Estimated by a model fitted to DFT

hexagonal Zr5Si3(10-10) on top of hexagonal Ru(0001) was studied in ML-r2SCAN+rVV10, where its W_sep equals 4.84 J m⁻². Within ML-r2SCAN+rVV10, cubic Ge(110) on top of orthorhombic MgGeN2(010) is found to have a W_sep of 1.92 J m⁻². Within ML-r2SCAN+rVV10, Nb(110) on a CeO2(110) substrate (remark: this method failed a lab check: a work of adhesion's change between two substrates) is found to have a W_sep of 2.81 J m⁻². tetragonal SnO2(110) on top of cubic KBr(100) was studied in ML-r2SCAN+rVV10, where its W_sep equals 0.54 J m⁻². P63/mmc InGaO3(10-10) on P21/c Ag2SiS3(10-1) was studied in ML-r2SCAN+rVV10, where its W_sep equals 0.74 J m⁻². fluorite-type PtIn2(111) on top of 413 MAX phase AlTi4N3(0001) was studied in ML-r2SCAN+rVV10, where its W_sep equals 3.12 J m⁻². Pm-3m Ti3InN(110) on C2/m TaAs2(20-1) was studied in ML-r2SCAN+rVV10, where its W_sep equals 3.62 J m⁻². Sr(111) on a MoN(0001) substrate was studied in ML-r2SCAN+rVV10 (remark: this method has passed no lab check, and failed one on pairs that react), where its W_sep equals 2.76 J m⁻². cubic Ca(111) on top of face-centered cubic Pb(100) was studied in ML-r2SCAN+rVV10, where its W_sep equals 1.37 J m⁻². cubic ScPt3(111) on top of orthorhombic InSbS3(001) was studied in ML-r2SCAN+rVV10 (remark: this method failed a lab check: work of separation), where its W_sep equals 1.62 J m⁻². Within ML-r2SCAN+rVV10, cubic LaNi2(100) on top of hexagonal MnAs(10-10) is found to have a W_sep of 2.39 J m⁻². Within ML-r2SCAN+rVV10, H-phase Ti2AlN(0001) on top of cubic Ar(111) (remark: this method failed a lab check: work of separation) is found to have a W_sep of 0.21 J m⁻². Within ML-r2SCAN+rVV10, zircon-type HfSiO4(100) on top of rhombohedral CuRhO2(10-14) is found to have a W_sep of 1.04 J m⁻². rhombohedral MoB2(01-12) on top of cubic TaN(100) was studied in ML-r2SCAN+rVV10, where its W_sep equals 3.58 J m⁻². cubic TiPtGe(110) on top of tetragonal Cu2CdGeSe4(103) was studied in ML-r2SCAN+rVV10, where its W_sep equals 1.79 J m⁻². Pd(111) on TaC(110) (rock salt structure) was studied in ML-r2SCAN+rVV10 (remark: this method has passed no lab check, and failed one on pairs that react), where its W_sep equals 4.47 J m⁻².